Estimates from a network trained on simulations

Crystal  Space group  Case  Functional  Result
LaNdBi2O6  Pcca  -  ML-r2SCAN+rVV10  volume 16.9 Å3/atom
Ca6Ga4O15  P2/m  -  ML-r2SCAN+U  elastic modulus (E) 122 GPa
strontium dithionate  R3  -  ML-r2SCAN+SOC  spin-splitting strength α in the conduction band 0.0626 eV Å
Sc3TiO6  R3  -  ML-HSE06  clamped-ion polarisability 14.6 Å³ per formula unit
niobium oxytriiodide  Cmcm  at 300 K  ML-r2SCAN+rVV10  κL 3.60 W/(m·K)
Ga4SnAs2Se  I-42m  -  ML-r2SCAN+rVV10  C12 44 GPa
Y2RuIrGe2  Pmc21  -  ML-r²SCAN  crystallographic density Dx 9.1 g/cm³
Ba3CaGe2  Ibam  -  ML-r²SCAN  energy of cohesion 3.28 eV per atom